Output of a DFT surrogate.

| compound | theory | remark | electron barrier [eV] |
|---|---|---|---|
| HfGa2 on top of CdS(000-1) | ML-r²SCAN with HSE06 band edges | this method failed a lab check | 0.4 |
| LaS on top of Si(001) | ML-r²SCAN with HSE06 band edges | this method failed a lab check | 0.5 |
| YRh on Cd2SeTe(001) | ML-r²SCAN with HSE06 band edges | this method failed a lab check | -0.3 |
| V3Rh on top of 4H-SiC(0001) | ML-r²SCAN with HSE06 band edges | this method failed a lab check | 1.1 |
| Pt2Si on top of β-Ga2O3(-201) | ML-r²SCAN with HSE06 band edges | this method failed a lab check | 0.2 |
| Zr2Pd on top of α-Ga2O3(0001) | ML-r²SCAN with HSE06 band edges | this method failed a lab check | 0.0 |
| PdAs2 on H-terminated diamond(110) | ML-r²SCAN with HSE06 band edges | this method failed a lab check | 4.9 |
| YNi3 on top of AlN(000-1) | ML-r²SCAN with HSE06 band edges | this method failed a lab check | 2.5 |
| Li on top of ZnO(10-10) | ML-r²SCAN with HSE06 band edges | this method failed a lab check | -0.4 |
| CoSn2 on top of GaP(001) | ML-r²SCAN with HSE06 band edges | this method failed a lab check | 1.3 |
| V2AlC on top of ZnO(10-10) | ML-r²SCAN with HSE06 band edges | this method failed a lab check | -0.2 |
| Nb3Au2 on top of GaN(10-10) | ML-r²SCAN with HSE06 band edges | this method failed a lab check | 0.8 |
| Pd2Si on top of diamond(001) | ML-r²SCAN with HSE06 band edges | this method failed a lab check | 4.5 |
| TaRu on top of AlGaAs2(110) | ML-r²SCAN with HSE06 band edges | this method failed a lab check | 0.8 |
| C49-TiSi2 on top of α-Ga2O3(11-20) | ML-r²SCAN with HSE06 band edges | this method failed a lab check | 0.4 |
| TiNi2Ga on O-terminated diamond(001) | ML-r²SCAN with HSE06 band edges | this method failed a lab check | 3.0 |